A fitted model's guesses for possibly hypothetical materials

At the ML-r2SCAN+U level, monoclinic PuMgV2FeO10 in Cm, no. 8 shows a shear modulus of 39.8 GPa.

According to ML-r²SCAN, tetragonal Y4RhAg3 in I4/mcm, no. 140 has a shear modulus of 22.9 GPa.

According to ML-HSE06 with spin–orbit coupling, the In0.4375Ga0.5625As0.625P0.375/HgxMg1−xS (x = 0.375) heterojunction grown on GaAs(001) (remark: this method failed a lab check) has an electron barrier from the first layer into the second of -0.26 eV.

According to ML-r²SCAN, a dilute Pd solute in Hf in P63/mmc has a heat of solution from its element of -0.31 eV.

According to ML-HSE06 with spin–orbit coupling, the InxGa1−xAs (x = 0.5625)/Al0.6875Ga0.3125As0.3125Sb0.6875 heterojunction grown on InP(001) (remark: this method failed a lab check) has a hole barrier from the first layer into the second of -0.30 eV.

At the ML-r2SCAN+rVV10 level, amorphous Si17.5Zn8.6Ca6P5.2O62.7 (remark: a learned potential made the glass) shows a formation energy of -2.72 eV/atom.

At the ML-r²SCAN level, tetragonal Co8Nb in I4/mmm, no. 139 shows a bulk modulus of 203 GPa.

At the ML-r²SCAN level, tetragonal LiCuMn5Te8(110) surface in P-42m, no. 111 shows a surface energy of 0.28 J/m2.

According to ML-r2SCAN with hybrid band edges, a-Er0.6Ga0.4O1.5/InGaAs2 (remark: a learned potential made the glass; this method failed a lab check; 4f levels left out) has an electron barrier of 2.05 eV.

According to ML-r2SCAN+rVV10, amorphous Zr42Ti31Si15Y12 oxide (remark: a learned potential made the glass) has a formation energy of -3.48 eV/atom.

At the ML-HSE06 with spin–orbit coupling level, the In0.625Al0.1875Ga0.1875As/InP heterojunction grown on AlAs(001) (remark: this method failed a lab check) shows an electron barrier from the first layer into the second of 0.12 eV.

According to ML-r²SCAN, amorphous Si68Al17Fe15 oxide (remark: a learned potential made the glass) has a static dielectric constant of 4.94.

At the ML-r2SCAN+rVV10 level, single-layer GaS contacted by Mg (0001) shows a unrelaxed work of separation of 0.21 J/m².

According to an ML model of a dielectric-dependent hybrid with spin–orbit coupling, the La0.5Bi0.5Ga0.5Y0.5O3/BaxPb1−xSnO3 (x = 0.5) heterojunction grown on SrSnO3(001) (remark: this method failed a lab check) has an electron barrier from the first layer into the second of -1.67 eV.

According to ML-r2SCAN+rVV10 with HSE06 band edges, orthorhombic Si2N2O (110)/cubic BaSnO3 (100) has a valence offset (film less substrate) of 0.76 eV.

At the ML-r²SCAN level, orthorhombic HgZn2Te3 in Imm2, no. 44 shows an electronic permittivity of 9.2.

At the ML-r2SCAN+rVV10 level, a neutral vacant selenium site in rhombohedral CaZnTeSe in R3m, no. 160 (Se-rich) shows a formation energy of 4.14 eV.

According to ML-r2SCAN+rVV10, CuIn5Se8 in C2 has a shear modulus of 18.2 GPa.

According to ML-r2SCAN+rVV10, amorphous Sr38Y13.4O29.6N19 (remark: a learned potential made the glass) has a formation energy of -2.20 eV/atom.

According to ML-r2SCAN+rVV10 with HSE06 band edges, single-layer SnSe2 contacted by PtTe2 (remark: this method failed a lab check) has an electron barrier of 0.15 eV.

According to ML-r²SCAN, Pd2PtP4S2 in P21/c has a bulk modulus of 73 GPa.

At the ML-r²SCAN level, a dilute Sb solute in Mo in P63/mmc shows a heat of solution from its element of 0.64 eV.

According to ML-r²SCAN, Nd2O3 in C2/m (at 300 K) has an isotopically pure lattice thermal conductivity of 3.14 W/(m K).

At the ML-PBEsol level, cubic Hf3Sb(310) surface in Pm-3n, no. 223 shows a surface energy of 1.70 J/m2.